Surrogate-model predictions

Crystal  System  Theory  Remark  Thermodynamic +5/+3 level above the valence band [eV]
monoclinic HfO2  substitutional Mg on the Hf sublattice next to a P atom occupying an O site  surrogate HSE06  shallow levels aren't counted  1.27